Estimates for ideal, clean interfaces

crystal	functional	ideal work of separation (W_sep) [J m⁻²]
I4/m Ti5Te4(110) on Im-3m Ta(100)	ML-estimated r2SCAN+rVV10	2.01
C2/m In2Si2O7(110) on Fdd2 PtF4(010)	ML-estimated r2SCAN+rVV10	0.42